compound	space group	case	theory	remark	result
amorphous Zr49Al43Hf8 oxide	-	-	ML-r2SCAN with HSE06's shift	a learned potential made the glass; this method failed a lab check	estimated Tauc gap 5.3 eV
Ba4Ti3S10	I4/mmm	(100) surface, from the bulk band edges	ML-r2SCAN+rVV10	-	ionization energy 5.0 eV
cubic ScAs (100)/wurtz-stannite Cu2ZnSiS4 (010) interface	-	-	ML-r2SCAN+rVV10 with HSE06 band edges	this method failed a lab check	electron barrier 1.3 eV
ordered CrIn0.5Ga1.5O3	P21/m	-	ML-r2SCAN meta-GGA	-	estimated band gap 0.0 eV
amorphous Si75Pt22B3 oxide	-	-	ML-r2SCAN+rVV10	a learned potential made the glass	formation energy -2.6 eV/atom
TiSn7O16	Immm	C on Sn's site	an ML model of the study of a defect (r2SCAN, against HSE06's band edges)	further charges may be stable	defect's formation energy in mid-gap, under the growth that favours it 2.6 eV
Na3FeO3	Cc	neutral v_O, O-rich	ML-r2SCAN meta-GGA	-	formation energy 4.4 eV
YPt2Zn4	I4/mmm	neutral v_Zn, Zn-rich	ML-r2SCAN meta-GGA	-	formation energy 0.9 eV
gallium yttrium tungsten tin oxide glass (Y/(Ga+Y+W+Sn) = 0.28, W/(Ga+Y+W+Sn) = 0.19, Sn/(Ga+Y+W+Sn) = 0.09)	-	-	ML-r2SCAN+rVV10	a learned potential made the glass	Young's modulus 90 GPa
Mg4CoZn2	P21/m	-	ML-r2SCAN meta-GGA	-	estimated band gap 0.0 eV
ordered La3In1.5Al0.5	P21/m	-	ML-r2SCAN meta-GGA	-	estimated band gap 0.0 eV
Mg2Hf2OHF13	P1	-	ML-r2SCAN+rVV10	-	shear modulus 34 GPa
Ca3Si2Ge2Ir2C	P21/m	-	ML-r2SCAN meta-GGA	-	plasma frequency 3.5 eV
bilayer CoSe	-	-	ML-r2SCAN+rVV10	this method failed a lab check	work of separation 0.38 J/m²
PbZrO3/Bi0.5Y0.5ScO3 heterojunction grown on SrTiO3(001)	-	-	an ML model of a dielectric-dependent hybrid + spin-orbit coupling	this method failed a lab check	electron barrier from the first layer into the second 1.1 eV
LaAlBr6	P-1	-	ML-HSE06 hybrid DFT	-	electronic permittivity 3.2
TiTa24W7(015) surface	Fmmm	-	ML-r2SCAN meta-GGA	-	work function 4.7 eV
Y3NiAlS7	P63	interstitial S diffusion, path: the easiest	ML-r2SCAN+rVV10 on a learned potential's paths	-	migration barrier 0.5 eV
Sm on SiGe(110)	-	-	ML-r2SCAN with HSE06 band edges	this method failed a lab check; 4f levels left out	electron barrier 0.6 eV
NiAl12	Im-3	neutral v_Al, Al-rich	ML-r2SCAN meta-GGA	-	formation energy 0.8 eV
Ca2TiSe4	Fd-3m	temperature: 300	ML-r2SCAN+rVV10	-	mean lattice thermal conductivity with one isotope of each element at 300 K by the Boltzmann equation in r2SCAN 3 W/(m K)
Cs4Cd3F10	P-1	-	ML-r2SCAN+U	without LO-TO splitting	highest zone-center phonon 434 cm⁻¹
ordered Hf3Ge0.125Si0.875O8	P-42m	Ge_Si	ML-HSE06 hybrid DFT	further charges may be stable	transition level above valence band (+1/0) 0.7 eV
K3AsSe4	I-43m	-	ML-r2SCAN+rVV10	-	bulk modulus 19 GPa